* BeZn₂NiO₄ in I-42m, (103) slab: ML-r²SCAN surface energy 1.38 J m⁻²
* CaAgCl₃ in Cmcm: ML-r²SCAN+rVV10 conduction-band effective mass 0.44 m₀
* amorphous yttrium aluminum lanthanum oxide (Al/(Y+Al+La) = 0.35, La/(Y+Al+La) = 0.14): ML-r²SCAN+rVV10 (remark: a learned potential made the glass) energy of formation ΔE_f -3.63 eV per atom
* Sc8CO3S3 in R-3m: ML-r²SCAN incompressibility 123 GPa
* Al₂Y₂Si₂As in R-3m: ML-r²SCAN+rVV10 incompressibility 85 GPa
* B3AlSb4 in P-43m, Si on Al's site: ML-HSE (remark: further charges may be stable) ε(+/0) − E_v 0.99 eV
* Ti3BiN in Cmcm, (130) surface: ML-r²SCAN adsorption energy E_ads of F at the r2SCAN level -2.63 eV
* Na2PtH6 in Fm-3m, Cd on Na's site: ML-r²SCAN with HSE06 band edges (remark: further charges may be stable) ε(+/0) − E_v 3.77 eV
* iridium ditelluride contact to 1L bismuth telluride: ML-r²SCAN+rVV10 with HSE06 band edges (remark: this method failed a lab check) electron Schottky barrier -0.25 eV
* ZnSe/Al0.375Ga0.625As on Ge(001): ML-HSE06 + SOC (remark: this method failed a lab check) conduction-band offset (Al₀.₃₇₅Ga₀.₆₂₅As minus ZnSe) 0.25 eV
* amorphous Hf–Ni–Te (46 at.% Hf, 26 at.% Ni and 28 at.% Te): ML-r²SCAN (remark: a learned potential made the glass) mass density ρ_m 11.04 g/cm^3
* molybdenum(110) on a Ti-terminated calcium titanate (010) substrate: ML-r²SCAN+rVV10 with HSE06 band edges electron Schottky barrier 0.30 eV
* Sn₂S₅ in C2/m: ML-r²SCAN+rVV10 hole effective mass 0.82 m₀
* TlPTeO₅ in P-1, (100) slab: ML-r²SCAN E_vac − E_VBM 6.26 eV
* amorphous TiMgZnOx (Ti:Mg:Zn = 60:21:19): ML-r²SCAN+rVV10 (remark: a learned potential made the glass) mass density ρ_m 4.07 g/cm^3
* P-6m2 GaSe(0001) on P-4m2 AlInP2(001) [zincblende (100)], fit 4: ML-r²SCAN+rVV10 with HSE06 band edges valence-band offset (GaSe minus AlInP₂) -0.70 eV